Output of a DFT surrogate for possibly hypothetical materials (not first-principles results).

We ran ML-r2SCAN on SrMg3(CO3)4 in R32 and found that its largest shear piezoelectric modulus d is 15 pC/N. We ran ML-r2SCAN on F1 Li1 O4 Ra1 S1 in Pnma and found that its elastic constant C13 is 37 GPa. When MgHf4IrC2 in P-6m2 is calculated with ML-r2SCAN, the elastic anisotropy (universal index) is 0.5. When Cd3ZnTe4 in P-43m is calculated with ML-r2SCAN+rVV10, the lattice vibrational free energy at 600 K is -237 meV/atom. When SrAg2SnSi in I4mm is calculated with ML-r2SCAN, the elastic constant C11 is 118 GPa. We ran ML-r2SCAN on As2 Ca4 Co4 Rh1 Si6 in P4mm and found that its d ln M/d ln V is 4.0. We ran ML-r2SCAN on Ba2 Pd3 Rh1 Sn4 in P-4m2 and found that its D(E_F) is 0.59 per eV per atom. When V5Si3 on AlGaN2(0001) is calculated with ML-r2SCAN with HSE06 band edges (remark: this method failed a lab check), the p-type barrier height is 2.8 eV.